Approximate values from a learned model (not calculations):

According to ML-DD-RSH-CAM, Va_{Pt} in triclinic AlHg₂PtSe₄ (P1) (remark: further charges may be stable) has a transition level above valence band (0/-1) of 0.59 eV.
According to ML-DD-RSH-CAM, Va_{Zn} in tetragonal Rb₂Se₁₄Zn₁₃ (P4̄m2) (remark: further charges may be stable) has a transition level above valence band (0/-1) of 0.73 eV.
At the ML-r2SCAN+rVV10 with HSE06 band edges level, Ru_{As} in monoclinic As₂Te₃ (P2₁/c) (remark: further charges may be stable) shows a transition level above valence band (0/-1) of 0.61 eV.
According to ML-r2SCAN with HSE06 band edges, K_{Ba} in pabstite (BaO₉Si₃Sn) (remark: further charges may be stable) has a transition level above valence band (0/-1) of 1.35 eV.
According to ML-r2SCAN with HSE06 band edges, Znᵢ in orthorhombic BeSe₂Zn (Pna2₁) (remark: further charges may be stable) has a transition level above valence band (0/-1) of 2.91 eV.
According to ML-r2SCAN with HSE06 band edges, Siᵢ in tetragonal HN₄SiY₃ (I4/mcm) (remark: further charges may be stable) has a transition level above valence band (0/-1) of 2.37 eV.
According to ML-DD-RSH-CAM, F_{Cu} in monoclinic ordered CuAlSe₀.₅S₁.₅ (C2) (remark: further charges may be stable) has a transition level above valence band (0/-1) of 1.41 eV.
According to ML-r2SCAN with HSE06 band edges, Ni_{Zn} in orthorhombic AsPSiZn (I2₁2₁2₁) (remark: further charges may be stable) has a transition level above valence band (0/-1) of 0.99 eV.
At the ML-r2SCAN with HSE06 band edges level, N on Se's site in KPuTeSe (P-1) (remark: further charges may be stable) shows a transition level above valence band (0/-1) of 0.41 eV.
At the ML-HSE06 hybrid DFT level, Sn on Bi's site in Ba2MgBiSb (Cmc21) (remark: further charges may be stable) shows a transition level above valence band (0/-1) of 0.37 eV.
According to ML-DD-RSH-CAM, S_{In} in monoclinic BiInS₃ (P2₁/m) (remark: further charges may be stable) has a transition level above valence band (0/-1) of 1.08 eV.
At the ML-r2SCAN+rVV10 with HSE06 band edges level, F_{S} in monoclinic GeS₃ (P2₁/m) (remark: further charges may be stable) shows a transition level above valence band (0/-1) of 0.57 eV.
At the ML-HSE06 hybrid DFT level, Oᵢ in monoclinic Ca₂O₇Ta₂ (C2/m) (remark: further charges may be stable) shows a transition level above valence band (0/-1) of 2.96 eV.
At the ML-DD-RSH-CAM level, N on Eu's site in Rb3Eu3Bi4As3S19 (P-1) (remark: further charges may be stable) shows a transition level above valence band (0/-1) of 1.48 eV.
According to ML-r2SCAN+rVV10 with HSE06 band edges, N_{Se} in monoclinic BaSe₂ (C2/c) (remark: further charges may be stable) has a transition level above valence band (0/-1) of 1.23 eV.
According to ML-r2SCAN+rVV10 with HSE06 band edges, Nb on Zr's site in ZrSnS3 (Pnma) (remark: further charges may be stable) has a transition level above valence band (0/-1) of 1.20 eV.